Approximate values: calculated results with some random noise added.

Approximate r²SCAN with HSE06 band edges | a W contact to diamond(110) (remark: this method failed its lab check) | electron barrier height | about 4.29 eV
What does approximate r2SCAN give for the E_m (3D, upper bound) of Si migration by the vacancy mechanism in GaN (P63mc, wurtzite, on Ga's site, paired with a vacancy of Ga, charge -2)? 4.3 eV.
Approximate r²SCAN+rVV10 work of separation (WoS) for Cmcm Ta3N5(001) deposited on R-3m GeSb2Te4(0001): about 0.7 J/m2.
In this work, the electron barrier height for a RhSb contact to GaN(0001) (remark: this method failed its lab check) at the approximate r²SCAN with HSE06 band edges level is 0.53 eV.
The migration barrier for 3D percolation that approximate r2SCAN assigns to vacancy-assisted diffusion of substitutional tungsten on titanium sites in C54 TiSi2 (remark: In r2SCAN the search met a form with two or more host atoms on other elements' sites, 1.3 eV under the path's top) is 5.47 eV.
According to approximate r2SCAN, the migration barrier for 3D percolation for fluorine interstitial migration in fcc Ni equals about 0.5 eV.
Density functional theory with approximate r2SCAN puts the change in the band offsets of InAs relative to GaSb for InAs on (001) GaSb with B substitution for Ga at the interface (0.66×10¹⁴ per cm²) at 0.00 eV.
The (+1/0) level relative to the valence band maximum that approximate PBE0 assigns to Ga on Si's site next to interstitial H in alpha-quartz SiO2 (P3221) is about 0.06 eV.
Evaluating the hole barrier from PbSe into Ag5SbS4 for Cmc2_1 Ag5SbS4(010) covered by Fm-3m PbSe(111) with approximate r²SCAN+rVV10 with HSE06 band edges gives about 1.2 eV.
The relative energy of the most stable configuration found at 4.81 Å separation (q = +1, closest pair set to zero) for a substitutional nitrogen impurity at the oxygen site adjacent to an oxygen monovacancy in monoclinic HfO2 (P2_1/c), according to approximate r2SCAN, is 0.6 eV.
Modelling substitutional In on Ge or Si sites at the Si/Si0.75Ge0.25(001) heterointerface (1.66×10¹⁴ per cm²) (remark: the alloy is an ordered stand-in) with approximate r2SCAN, one finds that the dopant energy in bulk Si relative to bulk Si0.75Ge0.25 is 0.1 eV.
Entry for B on Si's site next to S on C's site in 4H-SiC (P63mc): approximate HSE06 binding energy E_b for neutral defects (positive if bound) = about 4.48 eV.
[approximate r²SCAN+rVV10] The work of separation (WoS) for P6/mmm BaAg5(11-21) deposited on C2/m Hf2Te(100) is 1.60 J/m2.
The approximate HSE06 + SOC result for the electron barrier from AlSb into In0.75Ga0.25As0.5625Sb0.4375 of AlSb/In0.75Ga0.25As0.5625Sb0.4375 on GaSb(110) is about -1.38 eV.
